Surrogate-model predictions (not calculations)

compound & symmetry & system & method & result \\
\hline
(1 1 1) NiCu$_{2}$Ag$_{13}$ surface & I4/mmm, tetragonal & - & ML-RPBE & E$_{ad}$ of H using RPBE -0.12 eV \\
(0 0 1) V$_{3}$Au surface & Cmmm, orthorhombic & - & an ML model of the study of adsorption in HSE06+D4 (starting from r²SCAN's structures) & adsorption energy E$_{ads}$ of CO calculated using HSE06 with the D4 dispersion correction -2.48 eV \\
PtBiTe & P213 & (100) surface & ML-r²SCAN & r2SCAN-calculated chlorine adsorption energy ΔE_Cl -0.40 eV \\
(0001) Pt$_{2}$Nb$_{5}$W$_{2}$N$_{6}$ surface & P3m1, trigonal & - & ML-RPBE & E$_{ad}$ of H using RPBE -0.32 eV \\
(1 1 2) PdCuGa$_{2}$ surface & P4/mmm, tetragonal & - & ML-RPBE & E$_{ad}$ of H using RPBE 0.17 eV \\
(0 0 1) Zn$_{2}$Cu$_{10}$GaAu$_{11}$ surface & P4/mmm, tetragonal & - & ML-r²SCAN & energy of adsorption of NH$_{2}$ (r²SCAN meta-GGA) 0.24 eV \\
Ru5PtBeZnAl4 & Imm2 & (010) surface & ML-RPBE & ΔE$_{ads}$(OH) at the RPBE level -0.37 eV \\
MnGe & Pnma & (121) surface & ML-RPBE & E$_{ad}$ of H using RPBE -0.16 eV \\
(1 1 0) Pm$_{3}$Au$_{5}$ surface & Cmcm, orthorhombic & - & ML-r²SCAN & energy of adsorption of CO (r²SCAN meta-GGA) -0.82 eV \\
(1 0 1) Cs$_{4}$AsS$_{5}$ surface & C2/m, monoclinic & - & an ML model of the study of adsorption in HSE06 (starting from r²SCAN+rVV10's structures) & ΔE_O* (HSE06) 1.71 eV \\
Hf2TiZn3Ir3 & R-3m & (10-17) surface & ML-r²SCAN & r2SCAN-calculated oxygen adsorption energy ΔE_O -2.19 eV \\
(1 0 1) ordered Hf$_{3.5}$Ti$_{3.5}$Sc$_{0.5}$Ga$_{0.5}$N$_{10}$ surface & Cmmm, orthorhombic & - & ML-r²SCAN & r2SCAN-calculated nitrogen adsorption energy ΔE_N 0.47 eV \\
(1 0 0) V$_{15}$Ni$_{2}$Ge$_{4}$ surface & Pmmm, orthorhombic & - & ML-RPBE & E$_{ad}$ of H using RPBE -0.93 eV \\
(0 0 1) MnPd surface & P4/mmm, tetragonal & - & ML-RPBE & ΔE$_{ads}$(CO) at the RPBE level -0.82 eV \\
Au2InSn3 & Ibam & (031) surface & an ML model of the study of adsorption in HSE06+D4 (starting from r²SCAN's structures) & adsorption energy of oxygen from HSE06 with the D4 dispersion correction 0.72 eV \\
AlFeRh & P-3m1 & (20-21) surface & ML-RPBE & E$_{ad}$ of C using RPBE 2.20 eV \\
(1 1 2) Rh$_{2}$HfGa surface & I4/mmm, tetragonal & - & an ML model of the study of adsorption in HSE06+D4 (starting from r²SCAN's structures) & adsorption energy of hydrogen from HSE06 with the D4 dispersion correction -0.72 eV \\
(1 1 2) Ta$_{2}$Sn surface & I4/mcm, tetragonal & - & an ML model of the study of adsorption in HSE06 (starting from r²SCAN+rVV10's structures) & ΔE_S* (HSE06) -3.26 eV \\
FeB & Pnma & (210) surface & an ML model of the study of adsorption in HSE06 (starting from r²SCAN's structures) & ΔE_O* (HSE06) -0.39 eV \\
(1 1 0) Cd$_{3}$Sn$_{2}$O$_{7}$ surface & I4/mmm, tetragonal & - & ML-r²SCAN & energy of adsorption of CO (r²SCAN meta-GGA) -0.74 eV \\
(10$\bar{1}$4) ZnSi(BO$_{3}$)$_{2}$ surface & R$\bar{3}$, rhombohedral & - & ML-RPBE & E$_{ad}$ of H using RPBE 1.03 eV \\
(11-20)-oriented B1 Co8 Fe3 Si1 Sm1 surface & P6/mmm & - & ML-RPBE & ΔE$_{ads}$(OH) at the RPBE level -1.15 eV \\
K2BeSnSe4 & I-42m & (110) surface & ML-r²SCAN & r2SCAN-calculated fluorine adsorption energy ΔE_F 0.05 eV \\
FeCoIn2 & P4/mmm & (112) surface & an ML model of the study of adsorption in HSE06 (starting from r²SCAN's structures) & ΔE_H* (HSE06) -0.59 eV \\